These calculated values have been blurred a little, so none is exact.

With exchange and correlation described by approximate r²SCAN, the upper-bound estimate of the three-dimensional migration energy barrier for Znᵢ diffusion in wurtzite aluminum nitride (P6₃mc, #186, 2+ charge state) is 1.62 eV.
Approximate r2SCAN (VASP, unrelaxed, k points: 4) puts the bulk-to-site segregation energy for a-Ti₀.₆₂(Si,Ge)0.38/Si₀.₅Ge₀.₅ contact sample no. 4 with S_Ge at film site no. 6 (7 Ti + 2 Si coordination) at about -2.60 eV.
The predicted migration barrier for 3D percolation for the tin–vacancy pair moving on the silicon sublattice in 3C-silicon carbide (F4̄3m, #216, 1+ charge state, unpaired electrons: 1), using approximate r²SCAN, is 7.52 eV.
Method: approximate r2SCAN+rVV10 with HSE06 band edges; property: n-type SBH; structure: a Zr₃AlN(021)/Zr₃N₄(100) Schottky contact (remark: this method failed a lab check: a barrier's change between two metals on one substrate); value: about 0.32 eV.
The short answer is that the approximate r²SCAN binding energy E_b (Ga(Al)[0] + Ti(Al)[+] ⇌ (Ga(Al)–Ti(Al))[+], > 0 is attractive) for aluminum-site gallium paired with aluminum-site titanium in wurtzite aluminum nitride is about 0.24 eV.
Within the approximate r²SCAN approximation, the upper-bound estimate of the three-dimensional migration energy barrier for Auᵢ diffusion in zircon-type hafnium silicate (I4₁/amd, #141, 1- charge state) takes the value about 1.12 eV.
